Estimated by a model fitted to DFT

Task: estimate the ML-HSE06 result for a vacant Hf site paired with a N interstitial in monoclinic HfO2 (P21/c).
Answer: binding energy of the -5 complex -0.01 eV

Task: estimate the estimated HSE06 result for a complex of Cu replacing a Si atom and Sn at a Si site in 4H-SiC.
Answer: charge-neutral pair binding energy 0 eV